Estimated by a model fitted to DFT

4H-silicon carbide (P63mc, hexagonal), beryllium–boron defect pair (Be_{C}–B_{C}) by ML-predicted HSE → Eb for (B_{C}–Be_{C})^- formed from B_{C}^- + Be_{C}^0 (> 0 is attractive) 0.77 eV
aluminum nitride, arsenic–arsenic defect pair (As_{N}–As_{N}) by ML-HSE → Eb for EF = Ev + Eg/2 (> 0 is attractive) 0.03 eV
gallium(III) phosphide, oxygen–arsenic defect pair (O_{P}–As_{Ga}) by estimated HSE (remark: shallow levels aren't counted) → trap level Et − Ev (0/−) 1.67 eV
gallium(III) arsenide, manganese–silicon defect pair (Mn_{i}–Si_{As}) by estimated HSE → Eb for (Si_{As}–Mn_{i})^0 formed from Si_{As}^- + Mn_{i}^+ (> 0 is attractive) 0.63 eV
zirconium orthosilicate (I41/amd, tetragonal), interstitial vanadium neighboring a nitrogen dopant on an oxygen site by surrogate HSE (remark: shallow levels aren't counted) → trap level Et − Ev (0/−) 5.67 eV
ZnS (F-43m), Cu migration by the vacancy mechanism, zinc-blende, on Zn's site, paired with a vacancy of Zn, charge -3 by ML-r²SCAN → migration barrier 1.36 eV
sinoite (disilicon dinitride oxide), sodium–oxygen defect pair (Na_{i}–O_{N}) by ML-predicted HSE → Eb for (O_{N}–Na_{i})^2+ formed from O_{N}^+ + Na_{i}^+ (> 0 is attractive) -1.11 eV
β-silicon nitride, sulfur–phosphorus defect pair (S_{N}–P_{N}) by ML-HSE → Eb for p-type limit, EF = Ev (> 0 is attractive) -0.66 eV
HfSiO4 (I41/amd), B on Si's site next to Ta on Si's site by ML-estimated HSE → Eb for EF = Ev + Eg/2 (> 0 is attractive) 0.55 eV
ordered Hf0.5Zr0.5O2 (Pc, monoclinic), titanium–sulfur defect pair (Ti_{Zr}–S_{O}), ordered alloy by estimated HSE (remark: shallow levels aren't counted) → trap level Et − Ev (6+/4+) 1.06 eV
rhombohedral LAO (R-3c, rhombohedral), oxygen–sodium defect pair (O_{La}–Na_{La}) by ML-predicted HSE (remark: shallow levels aren't counted) → trap level Et − Ev (−/2−) 2.57 eV
magnesia, phosphorus–fluorine defect pair (P_{O}–F_{O}) by ML-HSE → Eb for (F_{O}–P_{O})^4+ formed from F_{O}^+ + P_{O}^3+ (> 0 is attractive) -0.73 eV